Estimates for ideal, clean interfaces

Calculations on InSe (0001) (P-6m2) with an orthorhombic Pb3O4 (100) overlayer with surrogate r2SCAN+rVV10 yield a work of separation of 0.2 J/m².